Surrogate-model predictions

cubic lutetium monosulfide (100)/C15 HfMo$_{2}$(111) interface by surrogate r²SCAN+rVV10 -> work of separation (WoS) 2.6 J m⁻²
hexagonal tungsten diboride (10-12)/marcasite-type copper diselenide (001) interface by surrogate r²SCAN+rVV10 -> work of separation (WoS) 2.51 J m⁻²
I4/mmm TiAl3(101) on Im-3m Nb(100) by surrogate r²SCAN+rVV10 -> work of separation (WoS) 3.8 J m⁻²
P4/nmm ZrS(001) on P63/mmc VP(10-10) by surrogate r²SCAN+rVV10 -> work of separation (WoS) 0.69 J m⁻²
fcc aluminum(111)/tetragonal copper gallium sulfide (101) interface by surrogate r²SCAN+rVV10 (remark: this method failed a lab check: work of separation) -> work of separation (WoS) 0.94 J m⁻²
cubic iridium(100)/tetragonal CdZnTe$_{2}$(100) [zincblende (110)] interface by surrogate r²SCAN+rVV10 (remark: this method failed a lab check: work of separation) -> work of separation (WoS) 2.3 J m⁻²
cubic TiIr$_{3}$(100)/cubic HfW$_{2}$(111) interface by surrogate r²SCAN+rVV10 -> work of separation (WoS) 6.62 J m⁻²
hexagonal tungsten diboride (10-12)/rhombohedral indium fluoride (0001) interface by surrogate r²SCAN+rVV10 (remark: this method failed a lab check: work of separation) -> work of separation (WoS) 1.2 J m⁻²
hexagonal titanium monoselenide (10-10)/matlockite-type lead fluorobromide (001) interface by surrogate r²SCAN+rVV10 (remark: this method failed a lab check: work of separation) -> work of separation (WoS) 0.19 J m⁻²
CsCl-type TbZn(100)/cubic gallium arsenide (110) interface by surrogate r²SCAN+rVV10 (remark: this method failed a lab check: work of separation) -> work of separation (WoS) 2.24 J m⁻²
cubic sodium bromide (110)/monoclinic Ba$_{2}$ZnO$_{3}$(010) interface by surrogate r²SCAN+rVV10 -> work of separation (WoS) 0.38 J m⁻²
bcc niobium(110)/bcc chromium(110) interface by surrogate r²SCAN+rVV10 -> work of separation (WoS) 3.95 J m⁻²
tetragonal zirconia(001)/trigonal cadmium metaarsenate (10-11) interface by surrogate r²SCAN+rVV10 -> work of separation (WoS) 0.95 J m⁻²
Td-WTe$_{2}$(001)/δ-Ni$_{2}$Si(001) interface by surrogate r²SCAN+rVV10 -> work of separation (WoS) 1.04 J m⁻²
bcc tantalum(111)/rhombohedral LaCuO$_{3}$(01-12) interface by surrogate r²SCAN+rVV10 -> work of separation (WoS) 7.71 J m⁻²
P-4m2 AlInP2(100) [zincblende (110)] on I4/m Ba2CaWO6(101) by surrogate r²SCAN+rVV10 -> work of separation (WoS) 1.15 J m⁻²